Approximate values from a learned model for possibly hypothetical materials.

ML-r2SCAN+rVV10 run on amorphous Sn0.47In0.27W0.26O2.13 (remark: a learned potential made the glass) finished: formation energy per atom = -1.9 eV/atom
ML-r2SCAN+rVV10 run on amorphous Ge0.31Sb0.18Se0.51 (remark: a learned potential made the glass) finished: formation energy per atom = -0.1 eV/atom
ML-r2SCAN+rVV10 run on amorphous Ge0.18Sb0.18Te0.36Se0.28 (remark: a learned potential made the glass) finished: formation energy per atom = -0.1 eV/atom
ML-r2SCAN+rVV10 run on amorphous Ta0.38Hf0.13Sb0.25Se0.24 (remark: a learned potential made the glass) finished: formation energy per atom = -0.4 eV/atom